crystal & symmetry & theory & predicted E_gap [eV] \\
\hline
ordered Zn0.8Hg0.2Te & I-4m2, No. 119 & ML-HSE06 hybrid DFT & 1.61 \\